Estimated by a model fitted to DFT

Crystal; Theory; Ideal work of separation (W_sep) [J m⁻²]
Hf₃AlN (010) (Cmcm)/NbN (100) (Fm-3m); ML-r2SCAN+rVV10; 3.36